Surrogate-model predictions

Compound	Theory	Work of separation [J/m²]
CuAl2(110) (I4/mcm) on top of Zn(0001) (P63/mmc)	ML-r2SCAN+rVV10	1.61